* C$_{13}$PN$_{2}$H$_{11}$Br$_{2}$ (Cm): ML-r²SCAN+rVV10 E(VB) − E(VB−1) 0.05 eV
* GaIn$_{2}$Li$_{3}$Se$_{6}$ (Pbam): ML-r²SCAN+rVV10 E(VB) − E(VB−1) 0.00 eV
* C$_{12}$H$_{12}$YO$_{12}$Sm (Amm2): ML-r²SCAN+rVV10 E(VB) − E(VB−1) 0.16 eV
* SrSnI4 (C2/m): ML-r²SCAN+rVV10 E(VB) − E(VB−1) 0.91 eV
* ScLaO$_{3}$ (R$\bar{3}$c): ML-r2SCAN E(VB) − E(VB−1) 0.14 eV
* Sr$_{6}$TeSe$_{5}$ (C2/m): ML-r²SCAN+rVV10 E(VB) − E(VB−1) 0.00 eV
* RuAs$_{2}$ (Pnnm): ML-r2SCAN E(VB) − E(VB−1) 0.02 eV
* BaBiKBr$_{6}$ (P$\bar{3}$1c): ML-r²SCAN+rVV10 E(VB) − E(VB−1) 0.00 eV
* Al$_{3}$AgRb$_{2}$F$_{12}$ (Fdd2): ML-r2SCAN E(VB) − E(VB−1) 0.00 eV
* ordered Sr$_{0.8}$Ca$_{0.2}$Te (I4/mmm): ML-r²SCAN+rVV10 E(VB) − E(VB−1) 0.00 eV
* Pt$_{2}$Cs$_{4}$BrClF$_{6}$ (C2/c): ML-r²SCAN+rVV10 E(VB) − E(VB−1) 0.00 eV
* ZnGaOAs (Pca21): ML-r2SCAN E(VB) − E(VB−1) 0.01 eV
* Ho(CH$_{3}$ON)$_{2}$(HCO$_{2}$)$_{3}$ (C2): ML-r2SCAN E(VB) − E(VB−1) 0.04 eV
* AcCuGeP$_{3}$Au (C2/c): ML-r2SCAN E(VB) − E(VB−1) 0.16 eV
* Pd$_{2}$CsS$_{3}$ (R$\bar{3}$m): ML-r2SCAN E(VB) − E(VB−1) 0.00 eV
* Lu$_{6}$ReSi$_{4}$Pb$_{2}$O$_{21}$ (Pm): ML-r2SCAN E(VB) − E(VB−1) 0.14 eV